All results below come from a machine-learned surrogate that estimates what the named method would give; none is a calculation or measurement. Some random noise has been added.

For reference, the ML-estimated HSE complex binding energy (positive means attraction) for neutral pair from neutral constituents for a pair made of nickel in an interstitial position and scandium in an interstitial position (Ni_i–Sc_i) in Si2N2O (Cmc21) is about 1.5 eV.
We report the ML-estimated HSE Eb (neutral pair from neutral constituents, energy released on pairing) for Nb on Ge's site next to Ta on Ge's site in zinc-blende SiGe (F-43m, an ordered alloy) as about 0.76 eV.
At the ML-estimated r²SCAN level, the segregation energy (final minus initial energy as the dopant leaves the semiconductor interior for the best interface site) for arsenic substituting for Si at the interface of Si(100) with an overlayer of AuCu (relaxed from COD 9004223) (remark: an idealized interface) is -0.9 eV.
Based on ML-estimated r²SCAN, the dopant segregation energy (best interface site relative to the semiconductor interior, negative if the interface is preferred) for an interstitial chlorine atom at the interface of Si(100) with an overlayer of Pt (fcc) (remark: an idealized interface) is estimated at -3.3 eV.
ML-estimated r²SCAN predicts the interface segregation energy for one palladium atom in an interstitial position sitting between the Yb (fcc) film and the Si(100) surface (remark: an idealized interface) to be -2.9 eV.
What does ML-estimated HSE give for the binding energy of the complex for neutral pair from neutral constituents (positive if bound) of Br on Ge's site next to Co on Ge's site in diamond-cubic Ge (Fd-3m)? about 1.83 eV.
For the binding energy of the complex for neutral pair from neutral constituents (positive if bound) for the Zn_C-Cu_i associate in cubic C (Fd-3m), the ML-estimated HSE value is about 5.50 eV.
Method: ML-estimated HSE; property: binding energy (positive if they attract) (between neutral defects); structure: P on O's site next to interstitial Al in monoclinic HfO2 (P21/c); value: 3.3 eV.
The ML-estimated HSE data give the binding energy of the complex (positive = bound) for neutral defects for Nb on Hf's site next to Zr on Hf's site in HfO2 (Pca21) as about 1.07 eV.
Result for Sb(0001) deposited over 3/4 ML of hydrogen on TiSi2(111) (C54 structure) (remark: this method has passed no lab check, and failed one on pairs that react), ML-estimated r2SCAN+rVV10 level, relaxed film-substrate work of separation: about 0.6 J m⁻².
